Machine-learning estimates, not calculations

zinc-blende ZnS, oxygen atom at an interstitial site beside interstitial hydrogen | surrogate HSE06 | energy lowering upon pairing, H_i(+1) + O_i(-2) → H_i–O_i(-1) 1.77 eV
h-BN in P63/mmc, Lu_B-O_i complex | surrogate HSE06 | binding energy with the Fermi level at the conduction band's bottom 1.6 eV
wurtzite GaN, Ta_Ga-Mn_i complex | estimated HSE06 (remark: shallow levels aren't counted) | location of ε(+4/+3) above the valence band edge 0.76 eV
ZrO2, diffusing S interstitials with charge -2, tetragonal | surrogate HSE06 | diffusion barrier 1.39 eV
La2O3, Pd interstitial carrying total charge 0, hexagonal | estimated r2SCAN | long-range migration barrier 0.68 eV
monoclinic HfO2, nearest-neighbor pair of a Li_i interstitial and Hf on the O site | ML-estimated HSE06 (remark: shallow levels aren't counted) | transition level above valence band (+2/+1) 3.51 eV
silicon, Pt on Si's site next to interstitial Ni | surrogate HSE06 (remark: shallow levels aren't counted) | location of ε(0/-1) above the valence band edge 0.82 eV
Ga2O3, Ni_Ga with a neighbouring V_Ga in the +4 charge state, β-phase | estimated HSE06 | hopping barrier for long-range diffusion 3.06 eV
wurtzite AlN, B substituting for Al paired with a Na_Al substitution | ML-estimated HSE06 | pair binding energy for a Fermi level at the conduction band's bottom 0.38 eV
crystalline InGaZnO4, with Ga and Zn ordered in rows, nearest-neighbor pair of P substituting for In and Be in place of one In atom | surrogate HSE06 (remark: shallow levels aren't counted) | +3/+2 thermodynamic level below the CBM 2.94 eV
B1 MgO, K interstitial with Ge at a site normally held by Mg as its nearest neighbour | ML-estimated HSE06 | binding energy for E_F pinned at the conduction band's bottom 1.43 eV
sapphire (Al2O3), Si_Al-Li_i pair | surrogate HSE06 | association energy for Si_Al(-1) + Li_i(-1) → Si_Al–Li_i(-2) 2.24 eV
GaSb, diffusing Be interstitials in the 0 charge state, zinc-blende | ML-predicted r2SCAN | long-range migration barrier 0.64 eV
TaN in P-6m2, Ca hopping via vacancies, WC-type, on Ta's site, paired with a vacancy of Ta | surrogate r2SCAN | hopping barrier for long-range diffusion 4.02 eV
bixbyite Y2O3, fluorine at an oxygen site next to a nitrogen interstitial | estimated HSE06 (remark: shallow levels aren't counted) | ε(+3/+2) referenced to the valence band edge 1.45 eV
zinc-blende GaAs, Be on Ga's site next to interstitial Mn | ML-predicted HSE06 | binding energy in the neutral charge state 1.43 eV
Hf0.5Zr0.5O2 in hafnia's polar orthorhombic form, with Hf and Zr in alternate (001) planes, nearest-neighbour configuration of the Zr vacancy and Cd occupying one Hf site | ML-estimated HSE06 | binding energy for Cd_Hf(-2) + v_Zr(-1) → Cd_Hf–v_Zr(-3) 0.22 eV
4H-SiC in P63mc, Zn on Si's site next to Zn on Si's site | estimated HSE06 | equilibrium binding energy at mid-gap -1.11 eV
C in Fd-3m, Mg substituting for C paired with an extra, interstitial F atom | ML-HSE06 (remark: shallow levels aren't counted) | E(+1/0) − E_VBM 0.22 eV
rhombohedral LaAlO3, nearest-neighbor pair of a Sn atom occupying a La site and B on the La site | ML-estimated HSE06 | neutral binding energy 0.55 eV
β-Si3N4, complex of Mg at a Si site and Se replacing a N atom | estimated HSE06 (remark: shallow levels aren't counted) | transition level above valence band (-1/-3) 5.74 eV
sinoite (Si2N2O), Hf_Si-K_i complex | ML-predicted HSE06 | charge-conserving binding energy for Hf_Si(0) + K_i(+1) → Hf_Si–K_i(+1) 0.39 eV
SiGe in F-43m, migration of interstitial Fe, ordered zinc-blende, charge +2 | surrogate HSE06 | rate-limiting migration barrier 0.74 eV
BeO in P63mc, interstitial P atom [+5], wurtzite | ML-HSE06 | kinetic barrier to long-range diffusion 3.25 eV
CaF2 in Fm-3m, Ta_Ca bound to a nearest-neighbour Ca vacancy [-1], fluorite-type | estimated HSE06 | migration enthalpy 2.61 eV
bixbyite Sc2O3, nearest-neighbor pair of a Fe atom at an interstitial site and a missing O atom | ML-predicted HSE06 | charge-neutral pair binding energy 0.89 eV
rutile (TiO2), single H interstitial directly beside Cu substituting for Ti | ML-estimated HSE06 (remark: shallow levels aren't counted) | position of the -1/-2 level above the VBM 1.73 eV
α-quartz SiO2, Ga_Si-Y_Si pair | ML-predicted HSE06 (remark: shallow levels aren't counted) | transition level above valence band (-1/-2) 3.7 eV
α-quartz GeO2 in P3121, Si on Ge's site next to interstitial vanadium (V, which isn't a vacancy) | ML-predicted HSE (remark: shallow levels aren't counted) | trap level E_t − E_v (-/0) 5.01 eV
bixbyite In2O3, yttrium at an indium site beside calcium in place of one indium atom | ML-HSE06 | binding energy (positive if they attract) (Ca_In(0) + Y_In(0) → Ca_In–Y_In(0)) 0.09 eV
bulk 2H-MoS2, single Zr atom replacing Mo directly beside Ge occupying one Mo site | ML-HSE06 | binding energy (positive if they attract) (Ge_Mo(0) + Zr_Mo(-2) → Ge_Mo–Zr_Mo(-2)) 0.12 eV
germanium, In on Ge's site next to O on Ge's site | ML-estimated HSE06 | binding energy of the neutral pair 1.75 eV